Properties predicted by machine learning for materials that may not exist:

Within ML-r2SCAN with HSE06 band edges, a film of TaNi<sub>2</sub>Ga on H-terminated diamond(110) (remark: this method failed a lab check) is found to have an n-type SBH of 4.9 eV.